Estimates, from a fitted model

Columns: ML-estimated band-gap energy [electron-volts]; ML-estimated hardness [GPa]; ML-estimated shear modulus [GPa]; ML-estimated θ_D [K]; ML-estimated Young's modulus [gigapascals]
europium tantalate: 4.40 9.1 75 400 195
sodium lithium lead oxide (NaLi3PbO4): 2.81 3.48 39.4 410 98
ZnS0.62O0.38: 2.99 3.21 36.7 360 99
LaZnSO: 3.08 4.26 41.1 310 106
GeSe0.3S0.7: 1.45 1.36 21.9 250 52
Sr3Te2S: 3.58 1.76 25.9 230 63
Lu0.9985V0.0015BiO3: 2.88 5.9 46.3 280 117
CaZrO0.7S2.3: 2.49 3.94 42.1 360 103